ML-r²SCAN gives Cu6InSn (Pmm2) a plasma energy of 7.6 eV.

ML-r²SCAN gives intermetallic Mg<sub>5</sub>AgSn<sub>4</sub> (P31m) a plasma energy of 5.7 eV.

ML-r²SCAN predicts that SrCa3Co2Ag2Pt5 (I4/mmm) has a plasma energy of 3.0 eV.

ML-r²SCAN predicts that YTaZn10Ag2Ru3 (P2) has a plasma energy of 2.9 eV.

ML-r²SCAN gives intermetallic YMnGa<sub>4</sub> (Cmcm) a plasma energy of 3.8 eV.

ML-r2SCAN+rVV10 predicts that intermetallic Nb<sub>6</sub>InBi (Pm-3) has a plasma energy of 3.3 eV.

ML-r²SCAN gives Mn<sub>3</sub>Al<sub>3</sub>Cr<sub>6</sub>FeSi<sub>5</sub> (Immm) a plasma energy of 1.6 eV.

ML-r²SCAN gives intermetallic La<sub>8</sub>Ir<sub>5</sub>In (P-3m1) a plasma energy of 2.4 eV.

ML-r2SCAN+rVV10 gives La<sub>4</sub>GeBiTe<sub>2</sub> (P2/m) a plasma energy of 3.0 eV.

ML-r2SCAN+rVV10 predicts that TiRh3Al2 (P4/nmm) has a plasma energy of 3.8 eV.

ML-r²SCAN predicts that the calcium cobalt aluminum arsenide CaCoAlAs<sub>2</sub> (I-4m2) has a plasma energy of 1.8 eV.

ML-r²SCAN gives intermetallic Ba<sub>2</sub>Mn<sub>2</sub>Zn (C2/c) a plasma energy of 1.5 eV.